Estimates for ideal, clean interfaces

{"compound": "trigonal ThCu2P2(0001) with a MAX-phase Ti2GaN(0001) overlayer", "method": "ML-estimated r2SCAN+rVV10", "remark": "this method failed a lab check: work of separation", "W_sep [J/m²]": 3.29}
{"compound": "body-centered tetragonal In(001) with a L12 NbIr3(110) overlayer", "method": "ML-estimated r2SCAN+rVV10", "W_sep [J/m²]": 3.68}
{"compound": "P63/m Nb3S4(11-20) on Pnma IrSi(101)", "method": "ML-estimated r2SCAN+rVV10", "W_sep [J/m²]": 1.68}
{"compound": "hcp Er(10-10) with a trigonal ZrTe2(0001) overlayer", "method": "ML-estimated r2SCAN+rVV10", "W_sep [J/m²]": 1.88}
{"compound": "rhombohedral TlBiTe2(0001) with a cubic C(111) overlayer", "method": "ML-estimated r2SCAN+rVV10", "W_sep [J/m²]": 0.89}
{"compound": "P63/mmc Mo2GaC(10-12) on P-6m2 TaN(10-10)", "method": "ML-estimated r2SCAN+rVV10", "W_sep [J/m²]": 2.33}
{"compound": "hexagonal Hf5Si3(10-10) with a TiSi2(021) (Cmcm) overlayer", "method": "ML-estimated r2SCAN+rVV10", "W_sep [J/m²]": 3.64}
{"compound": "Fm-3m Pd(110) on P21/m Bi2In4S9(100)", "method": "ML-estimated r2SCAN+rVV10", "remark": "this method failed a lab check: work of separation", "W_sep [J/m²]": 1.44}
{"compound": "tetragonal CsAgO(110) with a tetragonal PdHg(101) overlayer", "method": "ML-estimated r2SCAN+rVV10", "remark": "this method failed a lab check: work of separation", "W_sep [J/m²]": 0.59}
{"compound": "tetragonal BaTiO3(110) with a monoclinic NdSe2(100) overlayer", "method": "ML-estimated r2SCAN+rVV10", "W_sep [J/m²]": 1.08}
{"compound": "perovskite YScO3(100) with a fcc Pt(110) overlayer", "method": "ML-estimated r2SCAN+rVV10", "remark": "this method failed a lab check: work of separation", "W_sep [J/m²]": 1.93}
{"compound": "fcc Pt(110) with a bcc Cs(111) overlayer", "method": "ML-estimated r2SCAN+rVV10", "W_sep [J/m²]": 1.74}
{"compound": "rhombohedral KErTe2(10-14) with a hexagonal Ru(10-10) overlayer", "method": "ML-estimated r2SCAN+rVV10", "remark": "this method failed a lab check: work of separation", "W_sep [J/m²]": 1.86}
{"compound": "hexagonal TaB2(10-11) with a hexagonal Ti2InN(0001) overlayer", "method": "ML-estimated r2SCAN+rVV10", "W_sep [J/m²]": 4.78}
{"compound": "α-Ga(001) with a hexagonal ScB2(10-11) overlayer", "method": "ML-estimated r2SCAN+rVV10", "W_sep [J/m²]": 2.2}
{"compound": "tetragonal TeO2(110) with a trigonal SiTe2(0001) overlayer", "method": "ML-estimated r2SCAN+rVV10", "remark": "this method failed a lab check: work of separation", "W_sep [J/m²]": 0.22}